These calculated values have been blurred a little, so none is exact

Mg on Ga's site next to a vacancy of As in zinc-blende GaAs (F-43m) was studied in approximate HSE06, where its (-1/-2) level measured from the valence band maximum equals 0.87 eV.
Within approximate HSE06, a complex of Zn at a site normally held by Ga and one Si atom in place of a host Ga atom at nearest-neighbour separation in InGaZnO4 (P2/m) (an ordered alloy) is found to have a binding energy with pair and constituents neutral of 2.76 eV.
Within approximate HSE06, a nearest-neighbor pair of Zr on the Ga site and a Fe atom occupying a Ga site in monoclinic Ga2O3 is found to have a transition level for +1/0 relative to the VBM of 2.65 eV.
The nearest-neighbour pair of substitutional B on the C site and a vacancy on the C sublattice in 4H-SiC (P63mc) was studied in approximate HSE06, where its binding energy of the complex formed via B_C(-1) + v_C(+1) → B_C–v_C(0) equals 1.03 eV.
Ti atom at an interstitial site carrying total charge +2 in Y2O3 (bixbyite, unpaired electrons: 2) was studied in approximate r2SCAN, where its diffusion barrier (in all three dimensions) equals 1.65 eV.
As at a site normally held by Si in the first coordination shell of an extra Si atom between lattice sites in c-Si was studied in approximate HSE06 (remark: As_Si–Si_i(0) has rearranged away from the named sites), where its energy of the +1/0 transition above the valence band top equals 0.74 eV.
Within approximate HSE06, Al on Ga's site next to C on Ga's site in wurtzite GaN is found to have an energy of the +2/+1 transition below the conduction band bottom of 2.6 eV.
Scandium on the hafnium site paired with a Cu_i interstitial in baddeleyite-type HfO2 was studied in approximate HSE06, where its ε(+2/+1) above the valence band maximum equals 1.65 eV.
Within approximate r2SCAN, Au-site Mo with an adjacent Au vacancy in Au (Fm-3m) (fcc) is found to have a migration barrier (in all three dimensions) of 0.9 eV.
Within approximate HSE06, C on B's site next to N on B's site in bulk hexagonal BN is found to have a E_B (neutral) of 1.15 eV.
Within approximate HSE06, a nearest-neighbor pair of the O vacancy and substitutional C on the O sublattice in α-quartz SiO2 (remark: the host may rearrange around C_O–v_O(+4); C_O–v_O(+4) may not be converged) is found to have a pair binding energy (C_O(+2) + v_O(+2) → C_O–v_O(+4)) of -2.23 eV.
Cl on O's site next to Si on Zr's site in monoclinic ZrO2 was studied in approximate HSE06, where its E_C − ε(+1/-1) equals 0.18 eV.